Please note that all values here are machine-learned estimates of the indicated method's results, not actual calculations or measurements. Some random noise has been added.

In ML-r2SCAN, the segregation energy per dopant atom associated with the Ta_i defect placed at the ZrMo2-on-Si(111) interface (remark: an idealized interface) is -2.4 eV.
System: Sb at a site normally held by Te paired with a single Mn interstitial at nearest-neighbour distance in zinc-blende CdTe; functional: ML-HSE06; pairing energy (isolated neutral defects minus neutral pair, positive if bound): about 1.6 eV.
In this work, the work of separation for NiAl(110)/rock salt-type HfN(001) with 12.0 atoms/nm² of F between film and substrate (remark: this method has passed no lab check, and failed one on pairs that react) at the ML-r2SCAN+rVV10 level is 0.8 J/m2.
With the ML-HSE06 functional, the neutral-interstitial binding energy for B at an interstitial site added to the Se3V complex in silicon works out to 1.48 eV.
ML-r2SCAN+rVV10 predicts the interfacial work of separation (both surfaces relaxed, impurity retained by the one that binds it more strongly) for the interface between Au(111) and RhSi(001) (FeSi structure) containing 6.4 atoms of F per square nanometre (remark: this method has passed no lab check, and failed one on pairs that react) to be about 0.38 J/m².
The ML-HSE06 result for the neutral complex binding energy of SnO containing Fe at an interstitial site and one Cl atom in an interstitial position as nearest neighbours is 0.14 eV.
The entry for an interstitial Ta atom placed at the WNi4-on-Si(001) interface (remark: an idealized interface) records the ML-r2SCAN energy of segregation (dopant at the optimal interface site minus dopant in the semiconductor) as -2.6 eV.
Q: What is the ML-r2SCAN work of separation for Cd(0001) in contact with LiTaO3(11-20) (lithium niobate structure) across an interface containing N at 3.7 atoms per nm² (remark: not checked against measurements)? A: 0.2 J/m2.
If ML-HSE06 is used for an interstitial Cr atom trapped by a complex of one vacancy and four In on adjoining lattice sites in Si (remark: all defects neutral), the resulting interstitial-to-cluster binding energy is 1.1 eV.
We report the ML-r2SCAN relaxed work of separation (impurity left on the energetically preferred surface) for the W(110)/Ta-ended tungsten carbide-type TaN(0001) interface after the addition of 8.3 atoms/nm² of C (remark: not checked against measurements) as 6.52 J/m².
Note that the ML-r2SCAN segregation energy (best interface site versus semiconductor bulk, negative values favour pile-up) for substitutional S on the Si site at the junction of BaGe6 (relaxed from COD 4341768) and Si(001) (remark: an idealized interface) is about -3.46 eV.
What does ML-r2SCAN give for the segregation energy (minimum dopant energy over interface sites minus its energy within the semiconductor) of a single Na interstitial at the Si(001) face beneath a layer of NiGa (CsCl type) (remark: an idealized interface)? about -1.6 eV.
For the best-site segregation energy (interface minus semiconductor interior) of substitutional Zn on the Si site at an interface site in the Ca5Ge3/Si(001) stack (remark: an idealized interface), ML-r2SCAN yields about -1.8 eV.
Q: What is the ML-HSE06 association energy (energy released on pairing, with all species neutral) for the 1NN complex of In at a site normally held by Ge with one In atom in place of a host Ge atom in SiGe (F-43m)? A: 0.46 eV.
When Ag(111) deposited over S impurities at 6.1e14 cm⁻² on baddeleyite-type ZrO2(111) (remark: not checked against measurements) is treated with ML-r2SCAN, the relaxed work of adhesion is 0.14 J/m².
According to ML-HSE06, the binding energy (neutral pair relative to its separate neutral parts, positive if bound) for the 1NN complex of Al at an interstitial site with an interstitial C atom in zinc-blende ZnSe equals about 3.9 eV.
The table lists the ML-HSE06 total cluster binding energy for a complex of one vacancy and one Sb and one Be on adjoining lattice sites in Si (remark: all defects neutral) as about 3.29 eV.
